Machine-learning estimates, not calculations

rhombohedral CuInO<sub>2</sub>(01-12) on a half-Heusler TaRuSb(110) substrate; ML-r2SCAN+rVV10; work of separation: 2.2 J/m²
Zn(0001)/fluorite-type PbF<sub>2</sub>(111) stack; ML-r2SCAN+rVV10 (remark: this method failed a lab check: a work of adhesion's change between two substrates); work of separation: 0.4 J/m²